Estimates for ideal, clean interfaces

Mo(100) [Im-3m]/SrZrN2(10-14) [R-3m] by ML-predicted r²SCAN+rVV10 (remark: this method failed a lab check: work of separation) → ideal work of separation 2.1 J m-2
LiGa(100) [Fd-3m]/Ca2PI(0001) [R-3m] by ML-predicted r²SCAN+rVV10 (remark: this method failed a lab check: work of separation) → ideal work of separation 0.2 J m-2
Fd-3m Bi2Ru2O7(111) on R-3m Pt3Te4(0001) by ML-predicted r²SCAN+rVV10 → ideal work of separation 0.6 J m-2
Pt(110) [Fm-3m]/TaN(100) [Fm-3m] by ML-predicted r²SCAN+rVV10 → ideal work of separation 3.8 J m-2
LuRh2(110) [Fd-3m]/TiH2(101) [I4/mmm] by ML-predicted r²SCAN+rVV10 → ideal work of separation 3.1 J m-2
PrMg(100) [Pm-3m]/CuInSe2(101) [I-42d] by ML-predicted r²SCAN+rVV10 (remark: this method failed a lab check: work of separation) → ideal work of separation 2.3 J m-2
Ta(100) [Im-3m]/Sc2Si2O7(010) [C2/m] by ML-predicted r²SCAN+rVV10 (remark: this method failed a lab check: work of separation) → ideal work of separation 1.6 J m-2
I4/mmm In(101) on Pnma LaScO3(001) by ML-predicted r²SCAN+rVV10 (remark: this method failed a lab check: work of separation) → ideal work of separation 0.8 J m-2
W(110) [Pm-3n]/Cs2PtCl6(110) [Fm-3m] by ML-predicted r²SCAN+rVV10 (remark: this method failed a lab check: work of separation) → ideal work of separation 1.6 J m-2
NiGe(001) [Pnma]/CuRhO2(11-20) [R-3m] by ML-predicted r²SCAN+rVV10 (remark: this method failed a lab check: work of separation) → ideal work of separation 2.2 J m-2
P6/mmm YCu5(10-10) on P63/mmc Hf2S(0001) by ML-predicted r²SCAN+rVV10 → ideal work of separation 3.6 J m-2
TiAl3(112) [I4/mmm]/LaH2(110) [Fm-3m] by ML-predicted r²SCAN+rVV10 → ideal work of separation 1.3 J m-2
I4/mcm W5Si3(100) on Pm-3n Mo3Ge(100) by ML-predicted r²SCAN+rVV10 → ideal work of separation 4.1 J m-2
P4/mbm Hf3Si2(111) on Pm-3m PrMg(100) by ML-predicted r²SCAN+rVV10 → ideal work of separation 2.4 J m-2
Al(110) [Fm-3m]/RhSi(110) [P2_13] by ML-predicted r²SCAN+rVV10 → ideal work of separation 2.4 J m-2
P63/mmc WSe2(0001) on P4/nmm Bi2OS2(001) by ML-predicted r²SCAN+rVV10 → ideal work of separation 0.4 J m-2
ScPd3(110) [Pm-3m]/HoTe(100) [Fm-3m] by ML-predicted r²SCAN+rVV10 → ideal work of separation 2.4 J m-2
Co(110) [Fm-3m]/InN(0001)B [P6_3mc] by ML-predicted r²SCAN+rVV10 (remark: this method failed a lab check: work of separation) → ideal work of separation 3 J m-2
GdScO3(100) [Pnma]/Cu3NbSe4(110) [P-43m] by ML-predicted r²SCAN+rVV10 → ideal work of separation 1 J m-2
W2B(101)/Pt(111) interface by ML-predicted r²SCAN+rVV10 (remark: this method has passed no lab check, and failed one on pairs that react) → ideal work of separation 5.2 J m-2
Mo5Ge3(110) [I4/mcm]/NbPd3(101) [I4/mmm] by ML-predicted r²SCAN+rVV10 → ideal work of separation 4.2 J m-2
SiO2(101) [I-42d]/CaSb2O6(11-20) [P-31m] by ML-predicted r²SCAN+rVV10 → ideal work of separation 2.7 J m-2
P42/mnm MoO2(101) on Fm-3m DyH2(111) by ML-predicted r²SCAN+rVV10 → ideal work of separation 2.6 J m-2
BaNb4O6(100) [P4/mmm]/MgAl2O4(100) [Fd-3m] by ML-predicted r²SCAN+rVV10 (remark: this method failed a lab check: work of separation) → ideal work of separation 2.1 J m-2
Al(100) [Fm-3m]/TlAgTe(100) [Pnma] by ML-predicted r²SCAN+rVV10 (remark: this method failed a lab check: work of separation) → ideal work of separation 0.9 J m-2
P63/mcm Ti5Si3(10-10) on Pnma Sr3GeO(100) by ML-predicted r²SCAN+rVV10 (remark: this method failed a lab check: work of separation) → ideal work of separation 1.5 J m-2
TmTl(110) [Pm-3m]/Rb2PtS2(013) [Immm] by ML-predicted r²SCAN+rVV10 (remark: this method failed a lab check: work of separation) → ideal work of separation 1.2 J m-2
Im-3m Cr(100) on Cmce P(010) by ML-predicted r²SCAN+rVV10 (remark: this method failed a lab check: work of separation) → ideal work of separation 3 J m-2
P-6m2 NbN(10-10) on Imma BaAg2(011) by ML-predicted r²SCAN+rVV10 → ideal work of separation 1.5 J m-2
Sn(100) [I4_1/amd]/BaMoO3(100) [Pm-3m] by ML-predicted r²SCAN+rVV10 → ideal work of separation 1.1 J m-2
PdTe2(0001) [P-3m1]/CoSi(111) [P2_13] by ML-predicted r²SCAN+rVV10 → ideal work of separation 1.9 J m-2
C2/m Nb2Se(001) on F-43m YPtSb(110) by ML-predicted r²SCAN+rVV10 (remark: this method failed a lab check: work of separation) → ideal work of separation 1.3 J m-2